Properties predicted by machine learning for possibly hypothetical materials (not calculations).

TiRu on GaSb(001) was studied in ML-r²SCAN, where its interface energy equals 1.05 J/m².

MgS/In0.1875Ga0.8125As0.625P0.375 on GaAs(001) was studied in ML-HSE06+SOC (remark: this method failed a lab check), where its electron barrier from the first layer into the second equals -0.55 eV.

Within ML-r²SCAN, ZnTh₃Y₂Te₂ (P4/nmm) is found to have a plasma frequency of 3.09 eV.

Within ML-r²SCAN, GaCl₂F (P1̄) is found to have a mean electron mass of 0.58 electron masses.

Ir₂Y₃Sm₃C₈ (P4/mmm) was studied in ML-r²SCAN (remark: 4f levels left out), where its predicted band gap equals 0.00 eV.

Fe₂Lu₅Sb (I4/mcm) was studied in ML-r²SCAN, where its plasma frequency equals 1.99 eV.

a Cr₂ZrO(100) slab (Cmmm) was studied in ML-r2SCAN+rVV10, where its surface energy equals 1.98 J/m².

Within ML-r²SCAN, PdGa₅ deposited on Si(111) is found to have an interface energy of 0.50 J/m².

Within ML-r²SCAN, the (100) surface of HfMoSi (Pnma) is found to have a surface energy of 2.89 J/m².

Within ML-r2SCAN+rVV10, Ca₂Si(100) on a SnO₂(110) substrate (remark: this method failed a lab check) is found to have a work of separation of 2.05 J/m².

Within ML-PBEsol, Hf₂ScCaSN₃ (P4/nmm) is found to have a bulk modulus of 174 GPa.

Within ML-r²SCAN, a largely disordered Tl₃Ni electrode on amorphous ZrO₂, with 4.5 O/nm² at the interface (remark: a learned potential made the glass) is found to have a unrelaxed work of separation of 1.95 J/m².

Sn(100) on a Ru(0001) substrate, fit 2 was studied in ML-r2SCAN+rVV10 (remark: this method failed a lab check), where its work of separation equals 3.06 J/m².

RhZnNb₄Ti₃ (P4/nmm) was studied in ML-r²SCAN, where its bulk modulus equals 155 GPa.

Y3Au2 on 3C-SiC(110) was studied in ML-r2SCAN with HSE06 band edges (remark: this method failed a lab check), where its electron barrier equals 0.62 eV.

Within ML-r2SCAN with HSE06 band edges, WIr deposited on GaN(101̄0) (remark: this method failed a lab check) is found to have an electron barrier of 1.13 eV.

Within ML-PBEsol, ScTi2Cu2 (Immm) is found to have a predicted band gap of 0.00 eV.

LaAl₁₂CrSi₅W₂₀ (P4̄2m) was studied in ML-r²SCAN, where its predicted band gap equals 0.00 eV.

Within ML-r²SCAN, a Si₂ReGa₅(201) slab (P4/mmm) is found to have a work function of 4.41 eV.

P63/mmc C(0001) on I-42d AgAlSe2(110) was studied in ML-r2SCAN+rVV10 with HSE06 band edges (remark: this method failed a lab check), where its electron barrier equals 0.50 eV.

Within an ML model of a dielectric-dependent hybrid+SOC, the PbHfO₃/BaTiO₃ heterojunction, pseudomorphic on LaSc₀.₂₅In₀.₇₅O₃(001) (remark: this method failed a lab check) is found to have a hole barrier from the first layer into the second of 0.41 eV.

Within ML-r²SCAN, the (201) surface plane of silver antimonate (AgSbO₃) (Pmma) is found to have a surface energy of 0.94 J/m².

Within ML-r²SCAN, a GaSr₃O₂(101) slab (Pmmn) is found to have a work function of 2.38 eV.

Al₂Sr₃Ge₂ (Immm) was studied in ML-r²SCAN, where its resistivity at 300 K equals 63 μΩ cm.

Within ML-r²SCAN, a Sn₄Mg₂CoY₂(010) slab (Cmmm) is found to have an adsorption energy of OOH by r2SCAN of 1.73 eV.

Within ML-r2SCAN+rVV10, glassy Ga₀.₄₆Zn₀.₃₃In₀.₂₁O₁.₃₃ (remark: a learned potential made the glass) is found to have a density of 5.70 g/cm³.

WV₆S₂N₄ (P1̄) was studied in ML-PBEsol, where its predicted band gap equals 0.00 eV.

Mn3PdN (Pm-3m) was studied in ML-r²SCAN, where its mean linear thermal expansion at 300 K equals 11.4 ppm/K.

Within ML-r²SCAN, dizirconium carbide (Zr₂C) (P4₂/mnm) is found to have a resistivity at 300 K of 28.7 μΩ cm.

crystalline MoNbC2 on amorphous HfSiO4 was studied in ML-r²SCAN (remark: a learned potential made the glass; this method failed a lab check), where its effective work function equals 4.51 eV.

A single silicon impurity atom in omega-hafnium was studied in ML-r²SCAN, where its heat of solution from its element equals -0.58 eV.

Within ML-r²SCAN, amorphous SiO2/HfO2 with an oxide layer of 50% Be and 50% P (remark: a learned potential made the glass; this method failed a lab check; the HfO2 is largely crystalline) is found to have a threshold shift of -0.133 V.